Output of a DFT surrogate for materials that may not exist (not first-principles results)

an ML model of an optimally tuned hybrid with spin-orbit coupling gives orthorhombic MoSb2O6 [Aea2, No. 41] a predicted bandgap of 3.04 eV. ML-hybrid DFT (HSE06) gives tetragonal Y2Cu2O2TeSe [P4mm, No. 99] a predicted bandgap of 2.08 eV. ML-hybrid DFT (HSE06) predicts that Ba4SrEuH12 [P4/mmm] has a predicted bandgap of 1.29 eV. ML-hybrid DFT (HSE06) predicts that triclinic Fr3RbMg4I9F3 [P1, No. 1] has a predicted bandgap of 4.37 eV. ML-hybrid DFT (HSE06) predicts that orthorhombic Y2Si [Cmcm, No. 63] has a predicted bandgap of 0.00 eV. ML-G0W0 with spin-orbit coupling gives monoclinic CaZn4BeTe6 [Cm, No. 8] a predicted bandgap of 2.62 eV. ML-hybrid DFT (HSE06) gives CuPdPS2 [Cmc21] a predicted bandgap of 0.08 eV. ML-hybrid DFT (HSE06) predicts that monoclinic La2ErCo3H6I12 [P2_1, No. 4] (remark: 4f levels left out) has a predicted bandgap of 2.95 eV. ML-hybrid DFT (HSE06) gives Rb2InCuCl6 [Fm-3m] a predicted bandgap of 1.14 eV. ML-G0W0 with spin-orbit coupling predicts that tetragonal Zn3BeS4 [I-42m, No. 121] has a predicted bandgap of 4.47 eV. ML-hybrid DFT (HSE06) predicts that orthorhombic Mg3TiO5 [Fdd2, No. 43] has a predicted bandgap of 4.61 eV. ML-hybrid DFT (HSE06) predicts that monoclinic La4H8VO5 [C2/c, No. 15] has a predicted bandgap of 2.84 eV.